Output of a DFT surrogate (not simulated directly).

- a-Dy0.6Hf0.4O1.46N0.16/WSe2 monolayer stack: ML-r²SCAN with hybrid band edges (remark: a learned potential made the glass; this method failed a lab check; 4f levels left out) electron barrier 2.5 eV
- a-Hf0.8Pr0.2O1.9/WSe2 monolayer stack: ML-r²SCAN with hybrid band edges (remark: a learned potential made the glass; this method failed a lab check; 4f levels left out) electron barrier 2.0 eV